Sm(OH)3 (P63/m) | ML-r2SCAN+rVV10 | mean electron effective mass: 0.58 m_e
Ac2O8Si2Sr (No. 149) | ML-r2SCAN+rVV10 | mean electron effective mass: 0.46 m_e
Ag2LuRaS5Sc (No. 2) | ML-DFT (r2SCAN) | mean electron effective mass: 0.82 m_e
HfH32C24O22 (P-43m) | ML-r2SCAN+rVV10 | mean electron effective mass: 12.6 m_e
C26H32N2O13 (No. 5) | ML-r2SCAN+rVV10 | mean electron effective mass: 12.3 m_e
C9H3N3 (No. 1) | ML-r2SCAN+rVV10 | mean electron effective mass: 2.8 m_e
CsCuRb3S3 (No. 12) | ML-r2SCAN+rVV10 | mean electron effective mass: 8.1 m_e
LaO6SbSn (No. 163) | ML-DFT (r2SCAN) | mean electron effective mass: 0.47 m_e
NaO6PaW (No. 62) | ML-DFT (r2SCAN) | mean electron effective mass: 2.9 m_e
Bi3S3Se6Si2 (No. 2) | ML-r2SCAN, without spin-orbit coupling, over all directions | mean electron effective mass: 0.64 m_e
C9H6N2O5 (No. 2) | ML-DFT (r2SCAN) | mean electron effective mass: 6.7 m_e
As2Mg3O9Zn (No. 1) | ML-DFT (r2SCAN) | mean electron effective mass: 0.43 m_e
HInOS6Ta2 (No. 4) | ML-r2SCAN+rVV10 | mean electron effective mass: 1.16 m_e
C18H16Br2N2O10 (No. 156) | ML-r2SCAN+rVV10 | mean electron effective mass: 7.0 m_e
InNaTe4Zr (No. 62), carriers: electrons | ML-HSE06 with spin-orbit coupling where it matters | mean electron effective mass: 0.59 m_e
C11H10O5 (No. 4) | ML-r2SCAN+rVV10 | mean electron effective mass: 7.9 m_e